# Machine-learning estimates for materials that may not exist (not simulated directly)

O5Ta2 (C2/m), V_O migration, ion charge: -2, path: the easiest by ML-r2SCAN on a learned potential's paths → migration energy 1.03 eV
BiCo2GaO5 (P21/c), Bi migration by the interstitial mechanism, charge: 2, path: the easiest by ML-HSE06 on a learned potential's paths → migration energy 0.60 eV
HfPdSi (F-43m), hafnium diffusing interstitially, path: the easiest by ML-r2SCAN on a learned potential's paths → migration energy 2.25 eV
Al3Mg3Pd14 (Pm-3n), aluminum diffusing interstitially, path: the easiest by ML-r2SCAN on a learned potential's paths → migration energy 1.15 eV
ordered SrHf0.25Ti0.75O3 (I4mm), strontium diffusing interstitially, ion charge: 2, path: the easiest by ML-HSE06 on a learned potential's paths → migration energy 0.62 eV
PbSe (Fm-3m), V_Pb migration, ion charge: 2, path: the easiest by ML-r2SCAN+rVV10 on a learned potential's paths → migration energy 1.62 eV
C3In4 (I-43d), V_In migration, ion charge: 3, path: the easiest by ML-HSE06 on a learned potential's paths → migration energy 0.66 eV
ordered GaSb0.25As0.75 (P-43m), V_Ga migration, ion charge: 3, path: the easiest by ML-HSE06 on a learned potential's paths → migration energy 1.69 eV